# A fitted model's guesses for real and hypothetical materials

With ML-HSE06+SOC, we obtain for the In0.0625Ga0.9375As0.9375P0.0625/AlGaAs (62.5% Al) interface on a (001) GaAs substrate (remark: this method failed a lab check) a valence-band offset (In0.0625Ga0.9375As0.9375P0.0625 minus Al0.625Ga0.375As) of 0.36 eV.

Calculations on ZrLa2Rb2Te6 in C2/m, No. 12 with ML-HSE06 yield a predicted energy band gap of 1.61 eV.

With ML-r2SCAN, quasi-harmonic to first order, we obtain for Hf3Rh6CaSb in P-6m2, No. 187 an α_V/3 at room temperature (r2SCAN) of 9.5 ppm/°C.

With ML-r2SCAN+rVV10, we obtain for the Ta3N5(110)–Pt(001) interface (remark: this method failed a lab check) a separation work of 2.15 J/m².